Task: estimate the ML-r²SCAN result for monoclinic La2YAu2 (C2/m, monoclinic).
Answer: imaginary dielectric function ε2 (interband only) at 5 eV 6.4

Task: estimate the ML-r²SCAN result for orthorhombic NaScSi (Pnma, orthorhombic).
Answer: crystal binding energy relative to isolated atoms 3.6 eV atom⁻¹